amorphous Co56Nb27Ta10B7 by ML-r2SCAN meta-GGA (remark: a learned potential made the glass) -> formation energy per atom (E_form) 0.01 eV per atom